Machine-learning estimates, not calculations

When Ca at a site normally held by Si in the first coordination shell of the Be interstitial in zircon-type ZrSiO4 is calculated with surrogate HSE06 (remark: shallow levels aren't counted), the ε(+2/+1) referenced to the valence band edge is 0.98 eV. When the Sc_Sn substitutional defect adjacent to the Na interstitial in litharge-type SnO is calculated with ML-predicted HSE06, the association energy for Sc_Sn(-1) + Na_i(+1) → Sc_Sn–Na_i(0) is 0.4 eV. We ran ML-estimated HSE06 on Sc on Hf's site next to interstitial N in Hf0.5Zr0.5O2 in hafnia's polar orthorhombic form, with Hf and Zr in alternate (001) planes and found that its binding energy for E_F pinned at the host's own trapped hole's level is 0.17 eV. We ran estimated HSE06 on a complex of the Ga-on-Zr substitution and a single Fe interstitial at nearest-neighbour separation in monoclinic ZrO2 and found that its defect-pair binding energy for Ga_Zr(-1) + Fe_i(+3) → Ga_Zr–Fe_i(+2) is 1.48 eV. When a nearest-neighbor pair of a Cr_i interstitial and an Al atom occupying a Zn site in wurtzite ZnO is calculated with ML-estimated HSE06, the pair binding energy for a Fermi level at mid-gap is -0.81 eV. We ran ML-HSE06 hybrid DFT on interstitial vanadium next to a magnesium dopant on a silicon site in hafnon (HfSiO$_4$) and found that its E$_{bind}$ (> 0 is attractive) for Mg$_{Si}$ (q = 0) + vanadium$_{i}$ (q = +3) → (Mg$_{Si}$-vanadium$_{i}$) (q = +3) is 1.4 eV. We ran ML-HSE06 on a nearest-neighbor pair of Cd replacing an Al atom and a Ba_Al substitution in wurtzite AlN [P63mc] and found that its energy lowering upon pairing, Ba_Al(0) + Cd_Al(-1) → Ba_Al–Cd_Al(-1) is 0.28 eV. We ran ML-estimated HSE06 on a nearest-neighbor pair of substitutional Sc on the Ge sublattice and a Ba_Ge substitution in quartz-type GeO2 and found that its binding energy (positive if they attract) (Fermi level at the conduction band's bottom) is -0.97 eV.